In place of calculations or measurements, all entries below give a machine-learned model's estimate of what the named method would yield. Some random noise has been added.

The ML-estimated r²SCAN value of the relaxed interfacial work of separation for the interface between Au(001) and CaMoO₄(001) containing B at an areal density of 12.9 nm^-2 (remark: not checked against measurements) is 0.7 J/m2.
Density functional theory with ML-estimated r²SCAN puts the relaxed film-substrate work of separation for NiAl(110) on MoSi₂(001) with 6.5 atoms of C per square nanometre trapped beneath the film (remark: not checked against measurements) at 2.26 J/m2.
Entry for Cr(110) bonded to Na₂O(111) with Cl at a coverage of 0.19 ML in between (remark: this method failed a lab check: a work of adhesion's change between two substrates): ML-estimated r²SCAN+rVV10 film-substrate work of separation (including relaxation, with the impurity remaining on the surface where it is more stable) = about 0.5 J/m2.
With ML-estimated r²SCAN, the relaxed work of separation (cost per unit area of detaching the film, with the impurity on the more favourable face) for Cu(001) deposited over a sheet density of 9.6e14 F atoms per cm² on polar orthorhombic hafnia-type HfO₂(110) (remark: not checked against measurements) is 1.4 J/m2.
With the ML-estimated r²SCAN+rVV10 functional, the film-substrate work of separation (including relaxation, with the impurity remaining on the surface where it is more stable) for Cu(111) on ε-TaN-type TaN(112̄0) with F impurities at 1.0e15 cm⁻² between them (remark: this method has passed no lab check, and failed one on pairs that react) works out to 0.9 J/m2.
ML-estimated r²SCAN+rVV10 predicts the relaxed separation work (lower of the values for leaving the impurity on the film or on the substrate) for the Au(001)/W₂B(101) boundary decorated with an amount of Zr equivalent to 0.90 ML (remark: this method has passed no lab check, and failed one on pairs that react) to be 4.2 J/m2.
ML-estimated r²SCAN impurity-modified work of separation for the Pb(001)/Ta-terminated TaB₂(0001) boundary decorated with 1.2e15 atoms/cm² of S (remark: not checked against measurements): 0.16 J/m2.
This section concerns Cr(110) on ZnO(101̄0) with 11.9 H atoms per square nanometre between them (remark: this method failed a lab check: a work of adhesion's change between two substrates), whose relaxed separation work in ML-estimated r²SCAN+rVV10 is 1.1 J/m2.
[ML-estimated r²SCAN] The relaxed adhesion energy (work per area to split the interface, minimized over which surface keeps the impurity) for an overlayer of Au(001) on Ta₂B(101) with N impurities at 3.1e14 cm⁻² at the buried interface (remark: not checked against measurements) is about 2.1 J/m2.
The ML-estimated r²SCAN+rVV10 result for the relaxed work of adhesion of Cr(110) on TiB(101) with 0.17 ML of S between them (remark: this method has passed no lab check, and failed one on pairs that react) is 1.9 J/m2.
The value we adopt for the ML-estimated r²SCAN work of separation (relaxed separated slabs minus the joined interface, per unit area, with the impurity on its preferred side) of the In(101)/rock salt-type TaN(110) stack with 11.0 atoms/nm² of B between the layers (remark: not checked against measurements) is 1.11 J/m2.
Applied to the Al(001)-on-β-gallia-type Ga₂O₃(010) interface carrying H at 9.5 atoms per nm² (remark: this method failed a lab check: a work of adhesion's change between two substrates), ML-estimated r²SCAN+rVV10 gives the relaxed separation work (lower of the values for leaving the impurity on the film or on the substrate) as 1.3 J/m2.
If ML-estimated r²SCAN+rVV10 is used for Sr-terminated SrHfO₃(101) coated with RuAl(110), with 0.15 ML of Mn at the boundary (remark: this method failed a lab check: a work of adhesion's change between two substrates), the resulting relaxed separation work is 1.65 J/m2.
Density functional theory with ML-estimated r²SCAN+rVV10 puts the relaxed work of separation (cost per unit area of detaching the film, with the impurity on the more favourable face) for the Li(110)-on-ZnO(101̄0) interface carrying F at an areal density of 5.0 nm^-2 (remark: this method failed a lab check: a work of adhesion's change between two substrates) at about 1.6 J/m2.
Density functional theory with ML-estimated r²SCAN+rVV10 puts the work of separation after relaxation for La(001) in contact with GaN(112̄0) across an interface containing 7.9e14 B atoms per square centimetre (remark: this method failed its lab check) at 2.1 J/m2.
With ML-estimated r²SCAN+rVV10, the relaxed separation work for an overlayer of Bi(0001) on MoSi₂(101) with 9.7 N atoms per square nanometre at the buried interface (remark: this method has passed no lab check, and failed one on pairs that react) is 0.5 J/m2.
Applied to Sn(100) deposited over 12.4 F atoms per square nanometre on NbN(001) (remark: not checked against measurements), ML-estimated r²SCAN gives the interfacial work of separation (both surfaces relaxed, impurity retained by the one that binds it more strongly) as 0.4 J/m2.
In the ML-estimated r²SCAN description of Al₃Sc(111) on rock salt-type TaN(001) with 3.5 atoms/nm² of H between them (remark: not checked against measurements), the work of separation (relaxed separated slabs minus the joined interface, per unit area, with the impurity on its preferred side) is 1.10 J/m2.
